Estimates, from a fitted model

# ML-estimated Young's modulus E [gigapascals]; ML-estimated bulk modulus [gigapascals]; ML-estimated heat conductivity [W/(m K)]; ML-estimated enthalpy of formation [eV/atom]; ML-estimated shear modulus [GPa]
Ca0.17Fe0.83O 144, 141, 3.3, -1.8, 54
SiInMn 118, 77, 8, -0.14, 46.7
SbIr2 179, 214, 11, -0.07, 68
LiFe4O3F7 110, 79, 3.7, -2.4, 43.1
RuO 211, 251, 37, -0.73, 81
Ni0.97Pd0.03C0.96 230, 213, 26, 0.12, 90
Zr2Sb 111, 104, 10, -0.8, 40.9
CrGe0.198P0.792 223, 134, 4.9, -0.49, 92
Pm-3m Ce0.26Nd0.74Ta6 139, 140, 11, 0.05, 51
Dy2Se3 83, 71, 1.5, -2.1, 32.8
C3MnWZr 362, 258, 12, -0.40, 148
Ti0.17Ta0.79V0.04N0.15C0.85 469, 306, 20, -0.8, 193
Fm-3m Hf2Ti3C3O2 351, 234, 21, -1.8, 145
P6_3/mmc Ta4SiC3 370, 278, 23, -0.65, 149
Ti0.54Hf0.38Nb0.0784Mo0.0016Ni 140, 154, 11, -0.41, 50
HfNb4VO4 263, 210, 17, -2.0, 103
Pnma TbCoPb 101, 85, 1.8, -0.39, 39.4
PtMnNi 215, 178, 52, -0.33, 83
C2/m Hf4Co0.2Cu0.8Si4 250, 157, 15, -0.8, 101
Nb4HAu4C 174, 198, 18, -0.28, 64
VNi12 231, 199, 36, -0.06, 85
Ca0.92Ni4Sb4.23Sn7.77 106, 85, 17, -0.30, 40.9
SrY2Al2O7 264, 176, 4.0, -3.7, 109
Si0.92Ga0.08 134, 88, 19, -0.01, 54
NaCoAsO4 76, 64, 2.8, -1.7, 30.1
Ti3Si0.59Ge0.41C2 320, 173, 32, -0.9, 135
Ti0.36Ta0.43V0.21Si0.4C0.6 338, 206, 20, -0.75, 136
HfMnWC3 367, 271, 11, -0.40, 152
AlTlS2 40.5, 33.2, 1.1, -1.0, 16.3
Ta3.1Ti4.9O0.02 78, 129, 11, -0.03, 29.3
Eu5Sc3Ge2O16 196, 164, 4.0, -3.3, 73
Nb2AlB 300, 182, 40, -0.58, 122